{"compound": "Sr2ON2", "space_group": "I41/amd", "method": "ML-r2SCAN", "remark": "without LO-TO splitting", "ω_max(Γ) [cm⁻¹]": 1421}
{"compound": "Na2Ti6O13", "space_group": "C2/m", "method": "ML-r2SCAN", "remark": "without LO-TO splitting", "ω_max(Γ) [cm⁻¹]": 933}
{"compound": "indium aluminum fluoride InAlF4", "space_group": "I-4m2", "method": "ML-r2SCAN", "remark": "without LO-TO splitting", "ω_max(Γ) [cm⁻¹]": 609}
{"compound": "Rb3As4OBr6F7", "space_group": "P1", "method": "ML-HSE06", "remark": "without LO-TO splitting", "ω_max(Γ) [cm⁻¹]": 802}
{"compound": "Ti6AlInSb3Pd5", "space_group": "Cm", "method": "ML-r2SCAN", "remark": "without LO-TO splitting", "ω_max(Γ) [cm⁻¹]": 302}
{"compound": "zinc silver aluminum fluoride ZnAgAlF6", "space_group": "P21", "method": "ML-r2SCAN", "remark": "without LO-TO splitting", "ω_max(Γ) [cm⁻¹]": 638}
{"compound": "Mg6Sb3As", "space_group": "C2", "method": "ML-r2SCAN", "remark": "without LO-TO splitting", "ω_max(Γ) [cm⁻¹]": 294}
{"compound": "yttrium carbide Y6C5", "space_group": "C2/m", "method": "ML-r2SCAN", "remark": "without LO-TO splitting", "ω_max(Γ) [cm⁻¹]": 975}
{"compound": "titanium hafnium oxide Ti2HfO6", "space_group": "P-1", "method": "ML-HSE06", "remark": "without LO-TO splitting", "ω_max(Γ) [cm⁻¹]": 852}
{"compound": "magnesium gold oxide MgAuO", "space_group": "F-43m", "method": "ML-r2SCAN", "remark": "without LO-TO splitting", "ω_max(Γ) [cm⁻¹]": 472}
{"compound": "potassium copper tantalum sulfide KCu2TaS4", "space_group": "Ama2", "method": "ML-r2SCAN", "remark": "without LO-TO splitting", "ω_max(Γ) [cm⁻¹]": 436}
{"compound": "GaInRbAgTe4", "space_group": "I-4", "method": "ML-r²SCAN+rVV10", "remark": "without LO-TO splitting", "ω_max(Γ) [cm⁻¹]": 205}